cubic Mg4Ni4Sn3Ge in P-43m was studied in ML-r2SCAN, where its rigidity modulus equals 44.2 GPa.
triclinic Nb7Co8F45 in P-1 was studied in ML-r2SCAN+U (remark: without LO-TO splitting), where its highest optical phonon frequency at Γ equals 704 cm⁻¹.
the (0 0 1) monoclinic RbAgS3 surface in C2/c was studied in ML-r2SCAN, where its surface energy per unit area equals 0.17 J/m2.
Within ML-r2SCAN, a film of crystalline HfTiN2 on amorphous HfSiO4 (remark: a learned potential made the glass) is found to have a W_sep (unrelaxed) of 1.50 J/m2.
Within ML-r2SCAN, amorphous La0.58Si0.42O1.244N0.311 (remark: a learned potential made the glass) is found to have a formation energy per atom of -3.01 eV per atom.
Within ML-r2SCAN on a learned potential's paths, diffusion of interstitial boron in tetragonal ScB2 in I41/amd (path: the easiest) is found to have a migration barrier of 0.30 eV.
orthorhombic Ba3Ag2In3 in Cmcm was studied in ML-r2SCAN, where its unscreened plasma frequency equals 2.40 eV.
1L-SnS on a Rh (111) electrode was studied in ML-r2SCAN+rVV10 with HSE06 band edges (remark: this method failed a lab check), where its barrier height ΦBn equals 0.78 eV.
Within ML-r2SCAN, the (1 0 1) orthorhombic IrSi surface in Pnma is found to have a surface energy per unit area of 1.94 J/m2.
Within ML-HSE06, C6H14Au2N2O10P2 in P21/c is found to have a predicted energy band gap of 4.38 eV.
a-SiO2/a-HfO2 (oxide layer: 50% Be + 50% U, 3.6×10¹⁴ cations/cm²) was studied in ML-r2SCAN (remark: a learned potential made the glass; this method failed a lab check; the HfO2 is largely crystalline), where its ΔVT equals -0.057 V.
Within ML-r2SCAN, the (100) surface of CaFeHf2N4 in Cmcm is found to have a surface energy per unit area of 1.73 J/m2.